# ML estimates for materials that may not exist (not calculations)

When amorphous Zn47B44La9 oxide is calculated with ML-r2SCAN+rVV10 (remark: a learned potential made the glass), the density is 4.34 g/cm³. When amorphous Ge$_{0.25}$P$_{0.34}$Te$_{0.41}$ is calculated with ML-r2SCAN+rVV10 (remark: a learned potential made the glass), the density is 4.73 g/cm³. We ran ML-r2SCAN+rVV10 on amorphous Ge40Sb10Sn12Te38 (remark: a learned potential made the glass) and found that its density is 5.72 g/cm³. We ran ML-r2SCAN+rVV10 on amorphous Ta$_{0.38}$W$_{0.31}$P$_{0.31}$O$_{2.655}$ (remark: a learned potential made the glass) and found that its density is 5.23 g/cm³. When amorphous As9Al15Se52Te24 is calculated with ML-r2SCAN+rVV10 (remark: a learned potential made the glass), the density is 4.63 g/cm³. When amorphous Nb$_{0.55}$Si$_{0.25}$Ti$_{0.2}$O$_{2.275}$ is calculated with ML-r2SCAN+rVV10 (remark: a learned potential made the glass), the density is 3.67 g/cm³. We ran ML-r2SCAN on amorphous Fe59B20Al9Zr12 (remark: a learned potential made the glass) and found that its density is 6.68 g/cm³. We ran ML-r2SCAN+rVV10 on amorphous Ta$_{0.49}$La$_{0.31}$Zr$_{0.13}$Hf$_{0.07}$O$_{2.09}$ (remark: a learned potential made the glass) and found that its density is 7.29 g/cm³. When amorphous Ga$_{0.11}$Sb$_{0.06}$Te$_{0.51}$S$_{0.32}$ is calculated with ML-r2SCAN+rVV10 (remark: a learned potential made the glass), the density is 4.84 g/cm³. We ran ML-r2SCAN+rVV10 on amorphous SiBScO$_x$N$_y$ (Si:B:Sc = 64:20:16, O:N = 48:52) (remark: a learned potential made the glass) and found that its density is 2.77 g/cm³. We ran ML-r2SCAN+rVV10 on amorphous Al$_{0.58}$La$_{0.22}$Si$_{0.2}$O$_{1.6}$ (remark: a learned potential made the glass) and found that its density is 3.84 g/cm³. We ran ML-r2SCAN+rVV10 on amorphous AlBO$_x$N$_y$ (Al:B = 50:50, O:N = 61:39) (remark: a learned potential made the glass) and found that its density is 2.63 g/cm³. When amorphous Al60B40 oxynitride with 46% N is calculated with ML-r2SCAN+rVV10 (remark: a learned potential made the glass), the density is 2.75 g/cm³. When amorphous Si51Al38B11 oxynitride with 31% N is calculated with ML-r2SCAN+rVV10 (remark: a learned potential made the glass), the density is 2.73 g/cm³. We ran ML-r2SCAN+rVV10 on amorphous Fe72Bi18Hf10 oxide (remark: a learned potential made the glass) and found that its density is 6.71 g/cm³. We ran ML-r2SCAN+rVV10 on amorphous Cu58Ta42 oxide (remark: a learned potential made the glass) and found that its density is 7.06 g/cm³.